Estimates for ideal, clean interfaces

Fd3̄m ScNi₂ (111) deposited on I4/mcm Zr₂Si (101)
functional: ML-predicted r2SCAN+rVV10
work of separation W_sep: 3.8 J/m2

Fm3̄m Pt (111) deposited on R3̄ La₄Ti₃O₁₂ (011̄2)
functional: ML-predicted r2SCAN+rVV10
remark: this method failed a lab check: work of separation
work of separation W_sep: 1.3 J/m2

Pm3̄m VIr₃ (100) deposited on P6₃/mmc LaSeF (101̄4)
functional: ML-predicted r2SCAN+rVV10
remark: this method failed a lab check: work of separation
work of separation W_sep: 2.1 J/m2

P6/mmm FeSn(20-21) on Fm-3m LiBr(110)
functional: ML-predicted r2SCAN+rVV10
remark: this method failed a lab check: work of separation
work of separation W_sep: 0.4 J/m2